These calculated values have been blurred a little, so none is exact

## monoclinic HfO2, N_O-Ta_Hf complex
approximate HSE06 results
energy released by the reaction N_O(-1) + Ta_Hf(0) → N_O–Ta_Hf(-1): 0.02 eV

## h-BN, B on N's site next to C on N's site
approximate HSE06 results
remark: B_N–C_N(-3) may not be converged
-2/-3 level, VBM-referenced: 5.53 eV

## wurtzite AlN, 1NN complex of one B atom in place of a host Al atom with substitutional Sc on the Al site
approximate HSE06 results
energy of the +1/0 transition above the valence band top: 1 eV

## θ-Al2O3, mobile interstitial Fe carrying total charge +1, unpaired electrons: 3
approximate r2SCAN results
migration barrier (along [0 1 0]): 0.17 eV

## bixbyite In2O3 (Ia-3), Mg_In-Si_In pair
approximate HSE06 results
stabilization energy of the pair in Mg_In(0) + Si_In(+1) → Mg_In–Si_In(+1): 0.94 eV

## 4H-SiC (P63mc), P on C's site next to a vacancy of Si
approximate HSE06 results
remark: P_C–v_Si can rearrange into a lower defect; v_Si can rearrange into a lower defect
binding energy of the complex formed via P_C(+1) + v_Si(-3) → P_C–v_Si(-2): 3.46 eV

## hexagonal La2O3, nearest-neighbor pair of Y in place of one La atom and Si substituting for La
approximate HSE06 results
binding energy (positive if they attract) (between neutral defects): 0.43 eV

## beta-Ga2O3 (C2/m), C on O's site next to S on O's site
approximate HSE06 results
remark: C_O–S_O(+4) may not be converged; the host may rearrange around C_O–S_O(+4)
+4/+2 level, VBM-referenced: 1.68 eV